{"compound": "monoclinic YSc3O6", "space_group": "P21/m", "system": "substitutional N impurity at the O site (NO)", "method": "ML-r²SCAN with HSE06 band edges", "remark": "further charges may be stable", "(+/0) level relative to the valence band maximum [eV]": 1.39}
{"compound": "monoclinic K3Hf2NpN6", "space_group": "C2/m", "method": "ML-r2SCAN", "formation energy [eV per atom]": -1.16}